Surrogate-model predictions

GaAs, Cu atom occupying a Ga lattice site next to a Ti atom occupying a Ga lattice site; ML-HSE06; association energy for Cu(Ga)[-2] + Ti(Ga)[+1] ⇌ (Cu(Ga)–Ti(Ga))[-1] (isolated defects minus complex) 0.66 eV
InP, As atom occupying an In lattice site next to a Cd atom occupying an In lattice site; surrogate HSE06; association energy for As(In)[+2] + Cd(In)[-1] ⇌ (As(In)–Cd(In))[+1] (isolated defects minus complex) 0.65 eV